Within ML-r2SCAN+rVV10, the niobium diselenide/1L gallium selenide junction is found to have a unrelaxed work of separation of 0.26 J/m². the rhodium(111)/1L bismuth selenide junction was studied in ML-r2SCAN+rVV10, where its unrelaxed work of separation equals 1.67 J/m². Within ML-r2SCAN+rVV10, the nickel ditelluride/1L WSSe (S side down) junction is found to have a unrelaxed work of separation of 0.29 J/m². Within ML-r2SCAN+rVV10, the vanadium diselenide/1L bismuth oxybromide junction is found to have a unrelaxed work of separation of 0.24 J/m². the cadmium(0001)/1L gallium telluride junction was studied in ML-r2SCAN+rVV10, where its unrelaxed work of separation equals 0.35 J/m². monolayer PdSe2 on W(111) was studied in ML-r2SCAN+rVV10, where its unrelaxed work of separation equals 5.61 J/m². Within ML-r2SCAN+rVV10, the copper(110)/1L zirconium nitride chloride junction is found to have a unrelaxed work of separation of 0.51 J/m². Within ML-r2SCAN+rVV10, the gallium(010)/1L α-In2Se3 (octahedral indium down) junction is found to have a unrelaxed work of separation of 1.82 J/m².